Estimates, from a fitted model

# ML-estimated band gap [eV]; ML-estimated average atomic volume [Å³ per atom]
KSrAsSe0.4S3.6: 2.55, 27.0
Cu3NiAsO3: 1.61, 12.11
Ca6SeS5 (C2/m): 4.19, 23.6
Na2TiSeO6: 3.26, 12.18
Cr2Ge2O7 (Fd-3m): 3.08, 9.53
Ga0.75B0.25AsO5H2: 5.12, 10.06
GeS0.28Se0.72: 1.29, 22.1
Sr2CaWS6: 1.78, 24.1
SrHf0.63Ti0.37O3: 3.66, 12.98
MgSc2Se0.4S3.6: 2.80, 21.7
BaSnH6: 2.97, 13.56
Cu1.85Zn0.66Mg0.022Cd0.418SnS4.1: 1.41, 20.6
LiTbCuTe3: 0.68, 25.9
SbS: 1.29, 25.5
LaSeO: 1.74, 21.2
Gd2SeO5: 4.94, 14.47
Rb2Sn0.99Se0.01Cl6: 4.17, 28.8
SrFe1.432Ni0.358S3: 0.32, 20.9
Ir0.67S1.98Te0.02: 1.57, 16.81
CsTmS1.84Te0.16: 3.29, 28.9
Si0.3Ge0.7O2: 5.87, 12.87
EuLaMo2O9: 3.16, 14.28
CsPbI2.24Br0.76: 1.95, 44.1
EuO4Ta: 4.40, 12.57